A fitted model's guesses for real and hypothetical materials (not simulated directly):

At the ML-r²SCAN level, Y3Co6Sn5 [Immm, No. 71] shows a density of 7.75 g/cm³. According to ML-r²SCAN, ScHfCrPt [P4mm] has a density of 11.2 g/cm³.